crystal & theory & remark & Young's modulus [GPa] \\
\hline
glassy (B$_{2}$O$_{3}$)$_{0.483}$(SiO$_{2}$)$_{0.305}$(Al$_{2}$O$_{3}$)$_{0.11}$(P$_{2}$O$_{5}$)$_{0.102}$ & ML-r2SCAN+rVV10 & a learned potential made the glass & 40.8 \\
melt-quenched amorphous Zr$_{54}$Ti$_{46}$ & ML-r²SCAN & a learned potential made the glass; the modulus is about 15% above a fully relaxed glass's & 69 \\
amorphous Ni28Nb27Ti24Ta21 oxide & ML-r2SCAN+rVV10 & a learned potential made the glass & 95 \\
glassy B$_{36}$N$_{64}$ (density 2.450 g/cm³) & ML-r2SCAN+rVV10 & a learned potential made the glass & 228 \\
amorphous Zn57Fe43 oxide & ML-r2SCAN+rVV10 & a learned potential made the glass & 92 \\
glassy Ge$_{13}$Se$_{64}$S$_{23}$ & ML-r2SCAN+rVV10 & a learned potential made the glass & 11.4 \\
melt-quenched amorphous Zr$_{51}$Na$_{28}$Si$_{21}$ & ML-r²SCAN & a learned potential made the glass; the modulus is about 15% above a fully relaxed glass's & 51.2 \\
amorphous Hf60Al35Zr5 oxide & ML-r2SCAN+rVV10 & a learned potential made the glass & 154 \\
glassy (SnO$_{2}$)$_{0.632}$(ZnO)$_{0.207}$(ZrO$_{2}$)$_{0.124}$(In$_{2}$O$_{3}$)$_{0.036}$ & ML-r2SCAN+rVV10 & a learned potential made the glass & 123 \\
amorphous As30Sb15Te55 & ML-r2SCAN+rVV10 & a learned potential made the glass & 20.2 \\
glassy Co$_{46}$C$_{41}$N$_{13}$ (density 2.417 g/cm³) & ML-r2SCAN+rVV10 & a learned potential made the glass & 217 \\
glassy (La$_{2}$O$_{3}$)$_{0.66}$(Bi$_{2}$O$_{3}$)$_{0.34}$ & ML-r2SCAN+rVV10 & a learned potential made the glass & 58 \\
amorphous Ga60Si40 oxynitride with 48% N & ML-r2SCAN+rVV10 & a learned potential made the glass & 139 \\
amorphous Ag22Ga22Se56 & ML-r2SCAN+rVV10 & a learned potential made the glass & 34.9 \\
melt-quenched amorphous La$_{61}$As$_{15}$Sb$_{24}$ & ML-r2SCAN+rVV10 & a learned potential made the glass & 45.8 \\
amorphous Ti35Zr40W25 & ML-r²SCAN & a learned potential made the glass; the modulus is about 15% above a fully relaxed glass's & 85 \\
amorphous Ge28Te56Se16 & ML-r2SCAN+rVV10 & a learned potential made the glass & 19.5 \\
amorphous Ti55Se45 oxynitride with 44% N & ML-r2SCAN+rVV10 & a learned potential made the glass & 89 \\
glassy (SnO$_{2}$)$_{0.44}$(ZnO)$_{0.34}$(TeO$_{2}$)$_{0.22}$ & ML-r2SCAN+rVV10 & a learned potential made the glass & 94 \\
glassy Al$_{0.66}$Si$_{0.34}$O$_{1.524}$N$_{0.097}$ & ML-r2SCAN+rVV10 & a learned potential made the glass & 127 \\
melt-quenched amorphous Ti$_{64}$Al$_{23}$Si$_{13}$ & ML-r²SCAN & a learned potential made the glass; the modulus is about 15% above a fully relaxed glass's & 130 \\
glassy (Al$_{2}$O$_{3}$)$_{0.639}$(La$_{2}$O$_{3}$)$_{0.213}$(ZrO$_{2}$)$_{0.148}$ & ML-r2SCAN+rVV10 & a learned potential made the glass & 117 \\
glassy (SiO$_{2}$)$_{0.824}$(La$_{2}$O$_{3}$)$_{0.124}$(B$_{2}$O$_{3}$)$_{0.053}$ & ML-r2SCAN+rVV10 & a learned potential made the glass & 62 \\
melt-quenched amorphous Fe$_{73}$Ta$_{22}$P$_{5}$ & ML-r²SCAN & a learned potential made the glass; the modulus is about 15% above a fully relaxed glass's & 152 \\